Surrogate-model predictions

Compound, Symmetry, System, Theory, Result
ZnS, F-43m, "silver migration by the interstitial mechanism, zinc-blende, charge +2", ML-estimated HSE06, hopping barrier for long-range diffusion 0.45 eV
rock-salt MgO, -, interstitial Ni atoms carrying total charge +1, surrogate r2SCAN, migration barrier 0.26 eV
SiC, P63mc, "O hopping via vacancies, 4H, on C's site, paired with a vacancy of C, charge -2", surrogate r2SCAN, migration enthalpy 3.82 eV
CaF2, -, "Pt interstitial with charge +2, fluorite-type", ML-HSE06, diffusion barrier 2.2 eV
Si3N4, P63/m, "migration of interstitial C, β-phase, charge 0", estimated HSE06, migration barrier 1.14 eV
garnet Y3Al5O12, -, "Mo atom at an interstitial site, q = +4", ML-predicted r2SCAN, rate-limiting migration barrier 1.54 eV
ZrO2, P21/c, "interstitial Sb atom carrying total charge +3, monoclinic", ML-predicted HSE06, migration energy 2.42 eV
GaAs, F-43m, "vacancy-mediated Nb diffusion, zinc-blende, on Ga's site, paired with a vacancy of Ga, charge -1", surrogate r2SCAN, diffusion barrier 2.01 eV
TaN, -, "Cd_Ta bound to a nearest-neighbour Ta vacancy, WC-type", estimated r2SCAN, hopping barrier for long-range diffusion 3.13 eV
CdTe, -, "mobile interstitial Br, q = +1, zinc-blende", surrogate r2SCAN, migration energy 0.59 eV
LiTaO3, R3c, "migration of interstitial iron, rhombohedral, charge 0", ML-r2SCAN, migration barrier 0.85 eV
"zircon, ZrSiO4", -, Ti_int [+3], ML-estimated r2SCAN, energy barrier for diffusion (excluding formation) 0.55 eV
HfO2, P21/c, "mobile interstitial Al, q = +1, monoclinic", ML-predicted r2SCAN, kinetic barrier to long-range diffusion 2.61 eV
θ-Al2O3, -, interstitially diffusing Ru carrying total charge +2, ML-predicted r2SCAN, rate-limiting migration barrier 1.38 eV
zinc-blende ZnSe, -, diffusing Ru interstitials in charge state +3, ML-predicted r2SCAN, migration enthalpy 1.1 eV
rutile germanium oxide, No. 136, "vanadium diffusing interstitially, +1 charge state", estimated hybrid DFT (HSE06), migration barrier 1.1 eV
AlN, -, "interstitial C in charge state 0, wurtzite", ML-estimated r2SCAN, long-range migration barrier 1.72 eV
bixbyite Y2O3, -, "I_O bound to a nearest-neighbour O vacancy, q = -1", estimated r2SCAN, migration barrier 3.19 eV
Si, -, "Bi_Si–V_Si pair carrying total charge 0, diamond-cubic", ML-r2SCAN, migration energy 1.94 eV
LaAlO3, -, "+2 state of interstitial Be, rhombohedral", ML-predicted r2SCAN, energy barrier for diffusion (excluding formation) 1.46 eV